Surrogate-model predictions

Within surrogate r2SCAN+rVV10, Pm-3m RuAl(110) on Fd-3m MgSc2S4(110) (remark: this method failed a lab check: work of separation) is found to have a work of separation (WoS) of 1.52 J/m^2.
Ce(111) on MgB2(10−11) (aluminium diboride structure) was studied in surrogate r2SCAN+rVV10 (remark: this method has passed no lab check, and failed one on pairs that react), where its interfacial cleavage energy equals 2.86 J/m^2.
ScSe (100) deposited on YH2 (111) was studied in surrogate r2SCAN+rVV10, where its work of separation (WoS) equals 0.87 J/m^2.
Within surrogate r2SCAN+rVV10, cubic TaN (100) deposited on Li3N (11-20) (remark: this method failed a lab check: work of separation) is found to have a work of separation (WoS) of 2.37 J/m^2.
a Pt (001)/BN (110) (zinc blende type) stack was studied in surrogate r2SCAN+rVV10 (remark: this method failed its lab check), where its interfacial cleavage energy equals 1.84 J/m^2.
Within surrogate r2SCAN+rVV10, In (110) deposited on SrGa2Te4 (010) (remark: this method failed a lab check: work of separation) is found to have a work of separation (WoS) of 0.45 J/m^2.
Within surrogate r2SCAN+rVV10, I4/mcm Ta2Si(101) on P63/mmc Re(0001) is found to have a work of separation (WoS) of 4.96 J/m^2.
P4/mmm NbRu(101) on P-6m2 NbN(10-10) was studied in surrogate r2SCAN+rVV10, where its work of separation (WoS) equals 3.61 J/m^2.